Estimated by a model fitted to DFT

formula, functional, remark, work of separation [J/m²]
hexagonal Ti(0001) deposited on hexagonal MoS2(0001), ML-estimated r2SCAN+rVV10, this method failed a lab check: work of separation, 2.14
orthorhombic Fe3C(010) deposited on face-centered cubic Rh(110), ML-estimated r2SCAN+rVV10, -, 5.11
C2/m NbTe2(20-1) on P4/mmm PdHg(110), ML-estimated r2SCAN+rVV10, -, 0.91
trigonal Ti3O(10-10) deposited on orthorhombic Ni3B(001), ML-estimated r2SCAN+rVV10, -, 4.87
rhombohedral Sb(0001) deposited on rhombohedral MgAl2Se4(0001), ML-estimated r2SCAN+rVV10, this method failed a lab check: work of separation, 0.22
hexagonal Na3Sb(10-10) deposited on trigonal HfS2(0001), ML-estimated r2SCAN+rVV10, -, 0.45
P63/mcm Hf5Ge3(10-10) on Fm-3m Ca(110), ML-estimated r2SCAN+rVV10, -, 1.81
Co2Si-type Ni2Ge(001) deposited on body-centered cubic V(110), ML-estimated r2SCAN+rVV10, -, 4.93
Fm-3m Cu(111) on I4/mmm Cs2HgO2(001), ML-estimated r2SCAN+rVV10, this method failed a lab check: work of separation, 0.41
CsCl-type VTc(111) deposited on cubic HfB12(100), ML-estimated r2SCAN+rVV10, -, 5.21
orthorhombic BaAg2(011) deposited on monoclinic Y2Si2O7(110), ML-estimated r2SCAN+rVV10, this method failed a lab check: work of separation, 1.08
inverse perovskite Ti3InN(100) deposited on tetragonal Ti2N(110), ML-estimated r2SCAN+rVV10, -, 4.13
Pm-3m VIr3(100) on C2/m Ga2O3(100), ML-estimated r2SCAN+rVV10, this method failed a lab check: work of separation, 1.56
Pm-3m TiRu(110) on I-42d AgInSe2(110), ML-estimated r2SCAN+rVV10, this method failed a lab check: work of separation, 2.27
hexagonal Pt2Si3(0001) deposited on orthorhombic SrZnO2(100), ML-estimated r2SCAN+rVV10, this method failed a lab check: work of separation, 1.74
orthorhombic PdSi(011) deposited on tetragonal BaWO4(101), ML-estimated r2SCAN+rVV10, this method failed a lab check: work of separation, 0.76